Within ML-r2SCAN with hybrid band edges, a-Ta₀.₉Si₀.₁O₂.₄₅/SiGe₃ (remark: a learned potential made the glass; this method failed a lab check) is found to have a conduction band lineup (insulator measured from the semiconductor) of 1.23 eV.

an amorphous SiO₂–HfO₂ dielectric stack whose tungsten oxide interlayer contains 10.9×10¹⁴ cations per square centimetre was studied in ML-r²SCAN (remark: a learned potential made the glass; this method failed a lab check; the HfO2 is largely crystalline), where its ΔV_th equals -0.222 V.

In0.4375Al0.5625As0.5625P0.4375/Al0.25Ga0.75As on AlP0.6875Sb0.3125(001) was studied in ML-HSE06+SOC (remark: this method failed a lab check), where its conduction band lineup (second layer measured from the first layer) equals -0.07 eV.

Within ML-r2SCAN+rVV10, WN (0001) grown on Ba₃P₂O₈ (0001) (remark: this method failed a lab check) is found to have a work of separation of 0.50 J/m².

Substitutional lithium on the zinc site (LiZn) in ZnH₂P₂O₇ [C2/c] was studied in ML-r2SCAN with HSE06 band edges (remark: further charges may be stable), where its transition level ε(0/-) measured from the VBM equals 1.98 eV.

AlSi₂Ge₄Te₆S₄ [P1] was studied in ML-r²SCAN, where its estimated energy gap equals 0.18 eV.

the YF₃ (111) (β-YF3 type)–Li (110) interface was studied in ML-r2SCAN+rVV10 (remark: this method failed a lab check), where its work of separation equals 0.80 J/m².

Within ML-r²SCAN, MnPd₁₄Ag [P4/mmm] is found to have a plasma frequency ω_p of 5.08 eV.

Within ML-r2SCAN+rVV10, the In (001)–monolayer ZrSe₂ interface is found to have a rigid work of separation of 0.50 J/m².

Within ML-r²SCAN, a ZrSi/ZnO (0001) stack is found to have a specific interfacial energy of -2.32 J/m².

Within ML-r2SCAN on a learned potential's paths, boron diffusion via vacancies in NbCoB [Cmcm] (path: the easiest) is found to have a migration barrier of 1.78 eV.

The (101̄1) surface of Ni₆FeO₇ [P6₃/mmc] was studied in ML-RPBE, where its E_ads of CO (RPBE) equals -1.18 eV.

amorphous Si50Sb21As29 was studied in ML-r2SCAN+D3 (remark: a learned potential made the glass), where its estimated band gap (tail states excluded) equals 1.40 eV.

the AlAs/Ga₀.₁₈₇₅Al₀.₈₁₂₅As heterojunction, pseudomorphic on AlAs₀.₇₅Sb₀.₂₅(001) was studied in ML-HSE06+SOC (remark: this method failed a lab check), where its conduction band lineup (second layer measured from the first layer) equals 0.08 eV.

Within ML-r²SCAN, Fe5Ag5Se6O4 [Pbcn] is found to have a m_h* of 1.12 m₀.

Np₃Ru₄Si₄ [Immm] was studied in ML-r²SCAN, where its E_form equals -0.71 eV per atom.